Estimates, from a fitted model

Columns: ML-estimated lattice thermal conductivity [W/(m K)]; ML-estimated Debye temperature [K]; ML-estimated volume per atom [Å³]
Ta2Tl3.2Ag0.8S11 is 0.75 160 24.8
tetragonal Cu0.06Ag0.94InTe2 (I-42d, tetragonal) is 1.26 160 32.6
CaLaO2 is 6.7 430 15.61
GeSeS is 2.84 190 26.3
cubic CuIn2Fe (Fm-3m, cubic) is 2.36 250 16.88